Machine-learning estimates, not calculations

When the hexagonal Cd(10-10)/tetragonal Pb2ZrTiO6(100) [perovskite (110)] interface is calculated with ML-r2SCAN+rVV10 (remark: this method failed a lab check: work of separation), the ideal work of separation (W_sep) is 0.71 J/m². When the cubic LaMg(110)/δ-TaNi3(001) interface is calculated with ML-r2SCAN+rVV10, the ideal work of separation (W_sep) is 3.38 J/m². When the monoclinic TaSe3(001)/full-Heusler Co2MnAl(110) interface is calculated with ML-r2SCAN+rVV10, the ideal work of separation (W_sep) is 1.58 J/m². We ran ML-r2SCAN+rVV10 on the cubic Laves phase MgCu2(110)/hexagonal Mg(0001) interface and found that its ideal work of separation (W_sep) is 2.14 J/m². We ran ML-r2SCAN+rVV10 on the cubic VFeSb(110)/orthorhombic BiInO3(010) interface and found that its ideal work of separation (W_sep) is 2.58 J/m². When a Ba(110)/S-terminated Ti2SC(0001) stack is calculated with ML-r2SCAN+rVV10 (remark: this method has passed no lab check, and failed one on pairs that react), the separation work is 2.35 J/m². When the cubic Ca(111)/tetragonal CuInSe2(101) interface is calculated with ML-r2SCAN+rVV10 (remark: this method failed a lab check: work of separation), the ideal work of separation (W_sep) is 1.97 J/m². When the bct In(110)/tetragonal MnF2(101) interface is calculated with ML-r2SCAN+rVV10 (remark: this method failed a lab check: work of separation), the ideal work of separation (W_sep) is 0.46 J/m².